None of the values below was calculated or measured; each is a machine-learned estimate of what the named method would yield. Some random noise has been added.

For a complex of a vacancy on the Al sublattice and one As atom in place of a host Al atom at nearest-neighbour separation in α-Al2O3, the neutral complex binding energy at the estimated HSE06 level of theory is 7.5 eV.
Using estimated HSE06, we find that the defect-pair binding energy for the nearest-neighbour pair of Bi at a site normally held by O and one P atom in place of a host N atom in Si2N2O (Cmc21) (remark: all defects neutral) is -0.04 eV.
In estimated HSE06, the neutral-pair binding energy (positive when the pair is more stable than its separate neutral parts) associated with a defect pair in β-Ga2O3 with H on the O sublattice next to a single Zr interstitial is 1.0 eV.
Turning to a layer of Cd(0001) on a substrate of V-ended aluminium diboride-type VB2(0001) with 7.4 atoms/nm² of Ti sandwiched between them (remark: not checked against measurements), the estimated r2SCAN relaxed separation work (lower of the values for leaving the impurity on the film or on the substrate) amounts to about 2.8 J/m2.
The predicted interstitial trapping energy (energy before capture minus energy after, neutral charge states throughout) for germanium containing the Ta interstitial attached to a dopant-vacancy complex of composition Sn2V, using estimated HSE06, is 2.7 eV.
For the Ru interstitial at the buried interface of OsO2-covered SiGe(001) (remark: an idealized interface), the estimated r2SCAN interfacial segregation energy is -1.0 eV.
For reference, the estimated r2SCAN+rVV10 separation energy per unit area (after relaxation, impurity kept on the side that minimizes the energy) for a layer of Pb(001) on a substrate of β-YF3-type YF3(001) with Cr at an areal density of 8.4 nm^-2 sandwiched between them (remark: this method failed a lab check: a work of adhesion's change between two substrates) is about 0.6 J/m2.
With estimated r2SCAN+rVV10, the work of separation (relaxed separated slabs minus the joined interface, per unit area, with the impurity on its preferred side) for the Cu(111)-on-corundum-type In2O3(0001) interface carrying Cl at 0.38 monolayer coverage (remark: this method failed a lab check: a work of adhesion's change between two substrates) is 0.4 J/m².
Result for K(110) in contact with C-ended W2C(110) (ζ-Fe2N structure) across an interface containing H at 1/2 monolayer coverage (remark: this method has passed no lab check, and failed one on pairs that react), estimated r2SCAN+rVV10 level, interfacial work of separation: 1.6 J/m².
The work of separation (relaxed, with the impurity staying on whichever surface gives the lower energy) obtained with estimated r2SCAN for Sb(0001)/MnP-type NiSi(011) with N at a coverage of 0.67 ML between film and substrate (remark: not checked against measurements) is about 0.9 J/m2.
The estimated r2SCAN dopant segregation energy (best interface site relative to the semiconductor interior, negative if the interface is preferred) for a single In atom replacing Si at the junction of Zr2Cu and Si(111) (remark: an idealized interface) is about -1.7 eV.
Our estimated r2SCAN estimate of the segregation energy (final minus initial energy as the dopant leaves the semiconductor interior for the best interface site) for one Pt atom in an interstitial position sitting between the LaPd3 (relaxed from COD 1523422) film and the Si(001) surface (remark: an idealized interface) is -2.7 eV.
If estimated HSE06 is used for a vacancy whose nearest neighbours include three Te and one Se in Si (Fd-3m) (remark: all defects neutral), the resulting total cluster binding energy is about 11.34 eV.
[estimated r2SCAN] The interfacial work of separation for Ag(111)/Ti-ended Mn5Si3-type Ti5Si3(10-11) with Cr at 0.65 monolayer coverage between film and substrate (remark: not checked against measurements) is 2.1 J/m².
The relaxed work of separation for Rh(111) on α-cristobalite-type SiO2(111) with 1.0e15 N atoms per square centimetre where the two meet (remark: this method failed a lab check: a work of adhesion's change between two substrates), according to estimated r2SCAN+rVV10, is 0.74 J/m².
Turning to the Mo(110)/La2O3(0001) (A-type sesquioxide structure) junction incorporating Ti at 0.93 monolayer coverage (remark: not checked against measurements), the estimated r2SCAN impurity-modified work of separation amounts to 1.9 J/m2.
In estimated r2SCAN, the interface segregation energy associated with the PdH/Si(111) interface with a single Se atom replacing Si (remark: an idealized interface) is -1.98 eV.
